Estimated by a model fitted to DFT

film of simple cubic Po(100) on tetragonal CuInS2(110) | surrogate r²SCAN+rVV10 (remark: this method failed a lab check: work of separation) | work of separation: 0.56 J/m²
film of cubic V3Ge(111) on B2 LiTl(100) | surrogate r²SCAN+rVV10 | work of separation: 2.29 J/m²
film of hexagonal Hf5Si3(10-10) on hexagonal Ru7B3(11-20) | surrogate r²SCAN+rVV10 | work of separation: 5.46 J/m²
film of Co(0001) on HfGeO4(112) | surrogate r²SCAN+rVV10 (remark: this method failed a lab check: a work of adhesion's change between two substrates) | work of separation: 1.9 J/m²
film of hexagonal V2AlC(0001) on cubic Si(111) | surrogate r²SCAN+rVV10 (remark: this method failed a lab check: work of separation) | work of separation: 3.95 J/m²
P213 PdGa(110) on Pa-3 MgTe2(110) | surrogate r²SCAN+rVV10 (remark: this method failed a lab check: work of separation) | work of separation: 1.53 J/m²
Cmc21 Rb2Se3(110) on I4/mcm TlInSe2(100) | surrogate r²SCAN+rVV10 | work of separation: 0.37 J/m²
film of face-centered cubic Rh(111) on cubic BeSe(111)A | surrogate r²SCAN+rVV10 (remark: this method failed a lab check: work of separation) | work of separation: 1.93 J/m²
Fm-3m ScAs(100) on Fd-3m LaRu2(110) | surrogate r²SCAN+rVV10 | work of separation: 2.28 J/m²
film of cubic LaMg2(100) on cubic ScAuSn(110) | surrogate r²SCAN+rVV10 (remark: this method failed a lab check: work of separation) | work of separation: 2.18 J/m²
film of tetragonal Zr2Ni(101) on rhombohedral AgScO2(01-12) | surrogate r²SCAN+rVV10 (remark: this method failed a lab check: work of separation) | work of separation: 2.48 J/m²
Im-3m W(100) on P4/nmm ThOSe(001) | surrogate r²SCAN+rVV10 (remark: this method failed a lab check: work of separation) | work of separation: 1.78 J/m²
film of FeSi-type PdGa(111) on hexagonal Cd(0001) | surrogate r²SCAN+rVV10 | work of separation: 2.05 J/m²
P63/mmc La(0001) on P-6m2 MoP(0001) | surrogate r²SCAN+rVV10 | work of separation: 3.42 J/m²
film of hexagonal Y5Ge3(0001) on hexagonal Cr2AlC(0001) | surrogate r²SCAN+rVV10 | work of separation: 3.36 J/m²
film of hexagonal VB2(10-11) on orthorhombic PtGe(101) | surrogate r²SCAN+rVV10 | work of separation: 2.41 J/m²